Approximate values: calculated results with some random noise added.

Method: approximate HSE; property: binding energy Eb (neutral defects, energy released on pairing); structure: the Mg–Li complex (Mg_Si–Li_i) in α-quartz SiO2 (P3221, #154) (remark: the host may rearrange around Mg_Si(0)); value: 7.6 eV.
Using approximate r²SCAN, we find that the lowest energy found at a separation of 4.09 Å relative to the nearest-neighbor pair (charge state -1) for N on O's site next to Ti on Hf's site in HfZrO4 (Pc, an ordered alloy) is about 0.21 eV.
If approximate r²SCAN is used for Au with Zr in solid solution (450 K), the resulting segregation free energy at grain boundaries (ΔF_seg) is about -0.3 eV.
Going by approximate r²SCAN, the segregation free energy at grain boundaries (ΔF_seg) for Au with Br in solid solution (600 K) should be about -0.68 eV.
When In_Ge or In_Si at the interface between Si and the Si0.75Ge0.25(001) substrate (0.83 × 10¹⁴ atoms per square centimeter) (remark: the alloy is an ordered stand-in) is treated with approximate r²SCAN, the energy change on moving the impurity from bulk silicon to the interface is about -0.16 eV.
If you need the (0/1+) charge transition level above the VBM for the La–Sc complex (La_Hf–Sc_Hf) in ordered Hf0.5Zr0.5O2 (Pc, #7, atomically ordered alloy) (remark: the host may rearrange around La_Hf–Sc_Hf(+1); the host may rearrange around La_Hf–Sc_Hf(0)), approximate r²SCAN gives about -0.20 eV.
Going by approximate r2SCAN (VASP, on a learned potential's structure, cutoff ev: 450, mesh ang: 32, relaxed ang: 5, semicore: True), the segregation energy per defect for a Σ13(134) grain boundary in Mo with O in hole 3 and C for its roomy atom and its tight atom taken out should be -1.63 eV.
The approximate HSE (1−/1+) charge transition level below the CBM for the C–Ca complex (C_O–Ca_Al) in α-Al2O3 is 4.38 eV.
Approximate HSE predicts the binding energy Eb (Fermi energy at the conduction band edge, energy released on pairing) for a Se-vacancy complex (Se_Si–v_Si) in diamond cubic Si (Fd-3m, #227) (remark: the host may rearrange around v_Si(-2)) to be 2.1 eV.
The approximate HSE prediction for the (1−/0) charge transition level above the VBM of the Mg–vacancy complex (Mg_Hf–v_O) in baddeleyite-type HfO2 is 4.0 eV.
For the conduction band offset (SnS2 relative to BiTeI) for 1L-SnS2/1L-BiTeI, the approximate r2SCAN+rVV10 with HSE06 band edges value is 0.27 eV.
Using approximate r²SCAN, we find that the lowest energy found at a separation of 4.26 Å relative to the nearest-neighbor pair (charge state +2) for the F–Sb complex (F_O–Sb_Sn) in rutile SnO2 (P42/mnm, #136) is about -0.3 eV.
The approximate r²SCAN functional places the segregation energy per defect for a Σ3(111) GB in Mo with S segregated to the large-volume substitutional site at -2.34 eV.
For W on Hf's site next to a vacancy of Zr in HfZrO4 (Pc, an ordered alloy) (remark: v_Zr can rearrange into a lower defect; a level of W_Hf–v_Zr may be missing), we find the approximate PBE0 binding energy Eb (W_Hf⁰ + v_Zr⁴⁻ → (W_Hf–v_Zr)⁴⁻, energy released on pairing) to be 0.13 eV.
For the conduction band offset (TiO2 relative to Si) for the TiO2(110) (P42/mnm)/Si(111) heterojunction, the approximate r2SCAN+rVV10 with HSE06 band edges value is about -1.02 eV.
